# Machine-learning estimates (not simulated directly)

Sr15Gd4Tm32Au5 (P4/nmm) by ML-DFT (r2SCAN) → bulk modulus K 33 GPa
YN0.39O0.91/InGaAs2 gate stack by ML-r2SCAN with hybrid band edges (remark: a learned potential made the glass; this method failed a lab check) → conduction band offset E_c(Y1O0.91N0.39) − E_c(InGaAs2) 1.8 eV
La2SnGe2BiAs (Cm) by ML-r2SCAN+rVV10 → bulk modulus K 60 GPa
GeAs2S4 (R-3m), Ge migration by the vacancy mechanism, charge: 2, path: the easiest by ML-HSE06 on a learned potential's paths → migration energy 1.2 eV
single-layer GeS in contact with Ag(100) by ML-r2SCAN+rVV10 → unrelaxed W_sep 0.8 J m-2
RbCuCoO2 (P4) by ML-r2SCAN+U → predicted band gap 1.8 eV
YPt2(110)/hexagonal MoS2(0001) interface by ML-r2SCAN+rVV10 with HSE06 band edges (remark: this method failed a lab check) → Schottky barrier Φ_n 0.5 eV
WN2 (P63/mmc), S_{N} center by ML-DD-RSH-CAM (remark: further charges may be stable) → (0/−1) acceptor level above the valence band 1.7 eV
amorphous Bi52Zr25Al23 oxide by ML-r2SCAN with HSE06's shift (remark: a learned potential made the glass; this method failed a lab check) → predicted E_g (Tauc) 3.5 eV
LaCu2(0001)/CdGeAs2(110) interface by ML-r2SCAN+rVV10 with HSE06 band edges (remark: this method failed a lab check) → Schottky barrier Φ_n -0.1 eV
Y3Al5O12(110) grown on LaGaO3(001) by ML-r2SCAN+rVV10 (remark: this method failed a lab check) → W_sep 2.5 J m-2
Sr3IrO6 (P4/mnc) by ML-hybrid DFT (HSE06) → optical dielectric constant 4.6